Surrogate-model predictions

The In_Hf-Se_O complex in monoclinic HfO2 [P21/c] was studied in estimated HSE06, where its defect-pair binding energy for In_Hf(-1) + Se_O(+6) → In_Hf–Se_O(+5) equals 1.99 eV. Within ML-HSE06, the Hf_Al-Ni_Al complex in wurtzite AlN is found to have a complex binding energy for total charge +1 of 0.05 eV. Within ML-estimated HSE06, the Na_Hf-Zn_Hf pair in Hf0.5Zr0.5O2 in hafnia's polar orthorhombic form, with Hf and Zr in alternate (001) planes is found to have a charge-neutral pair binding energy of 1.28 eV. The S-on-N substitution next to the S-on-N substitution in β-Si3N4 was studied in ML-HSE06, where its binding energy (positive if they attract) (S_N(+1) + S_N(+1) → S_N–S_N(+2)) equals -0.56 eV. Within estimated HSE06, the Al_C-Be_C complex in 4H-SiC is found to have an energy released by the reaction Al_C(+1) + Be_C(+1) → Al_C–Be_C(+2) of 1.7 eV. Within ML-predicted HSE06, Si on Ga's site next to interstitial K in wurtzite GaN is found to have a reaction energy gain for Si_Ga(+1) + K_i(+1) → Si_Ga–K_i(+2) of -0.46 eV. Hf on Ge's site next to Si on Ge's site in diamond-cubic Ge [Fd-3m] was studied in ML-HSE06, where its binding energy (positive if they attract) (Hf_Ge(0) + Si_Ge(0) → Hf_Ge–Si_Ge(0)) equals 0.02 eV. A La atom occupying a Ti site beside C at an O site in anatase TiO2 [I41/amd] was studied in surrogate HSE06, where its binding energy (positive if they attract) (Fermi level at the host's own trapped hole's level) equals -0.06 eV. Within ML-HSE06, substitutional Ba on the Mo site as a nearest neighbour of the Re_Mo substitutional defect in 2H-MoS2 [P63/mmc] is found to have a binding energy of the pair in charge state -1 of 0.97 eV. Substitutional Ga on the As sublattice next to a Na_i interstitial in zinc-blende GaAs was studied in estimated HSE06, where its binding energy (positive if they attract) (Ga_As(0) + Na_i(+1) → Ga_As–Na_i(+1)) equals 0.27 eV. Within ML-estimated HSE06, Al on the Si site paired with an Al_Si substitution in SiGe, ordered as zinc blende (the real alloy is random) is found to have a binding energy when E_F lies at the conduction band's bottom of -0.33 eV. Hf at a site normally held by Zn and one Se atom in place of a host O atom side by side in wurtzite ZnO was studied in surrogate HSE06, where its binding energy (positive if they attract) (Hf_Zn(+2) + Se_O(0) → Hf_Zn–Se_O(+2)) equals -0.14 eV. The Ag-on-Zr substitution immediately neighbouring interstitial H in monoclinic ZrO2 [P21/c] was studied in estimated HSE06, where its binding energy of the complex formed via Ag_Zr(-3) + H_i(+1) → Ag_Zr–H_i(-2) equals 1.29 eV. Within ML-predicted HSE06, the 1NN complex of the As-on-Si substitution with a single Fe interstitial in diamond cubic Si [Fd-3m] is found to have an energy gain upon As_Si(+1) + Fe_i(0) → As_Si–Fe_i(+1) of -0.01 eV. Within estimated HSE06, Nb substituting for Ge beside F in place of one O atom in rutile GeO2 is found to have a binding energy when E_F lies at the conduction band's bottom of -0.2 eV. Within surrogate HSE06, Re on Al's site next to a vacancy of Al in sapphire (Al2O3) is found to have a binding energy (positive if they attract) (Re_Al(-1) + v_Al(-3) → Re_Al–v_Al(-4)) of -0.87 eV. P on Si's site next to interstitial Li in α-quartz SiO2 was studied in estimated HSE06, where its fixed-charge binding energy (q = +2) equals -1.33 eV. Within surrogate HSE06, a complex of beryllium substituting for indium and calcium at an indium site in bixbyite In2O3 [Ia-3] is found to have a binding energy associated with Be_In(0) + Ca_In(-1) → Be_In–Ca_In(-1) of 0.44 eV. As on Ga's site next to N on O's site in InGaZnO4 [P2/m] (an ordered alloy) was studied in surrogate HSE06, where its binding energy of the complex formed via As_Ga(+2) + N_O(-1) → As_Ga–N_O(+1) equals 1.59 eV. Within ML-estimated HSE06, interstitial F and I occupying one O site side by side in sinoite (Si2N2O) is found to have a defect-pair binding energy for I_O(+1) + F_i(0) → I_O–F_i(+1) of 1.91 eV. A nearest-neighbor pair of interstitial beryllium and a manganese atom occupying a boron site in h-BN was studied in ML-predicted HSE06, where its neutral complex dissociation energy equals 2.92 eV. A C_Sb substitution beside substitutional Be on the Ga sublattice in zinc-blende GaSb was studied in estimated HSE06, where its binding energy at E_F = mid-gap equals -0.45 eV. Within ML-predicted HSE06, a complex of Mo at a site normally held by Ga and an extra C atom between lattice sites at nearest-neighbour separation in β-Ga2O3 is found to have a charge-neutral pair binding energy of 0.63 eV. A B atom occupying a C site paired with a Ni_i interstitial in diamond was studied in ML-predicted HSE06, where its binding energy in the neutral charge state equals 3.84 eV. Within ML-predicted HSE06, In replacing a Ca atom paired with substitutional N on the F sublattice in CaF2 [Fm-3m] is found to have a complex binding energy for total charge +1 of 0.68 eV.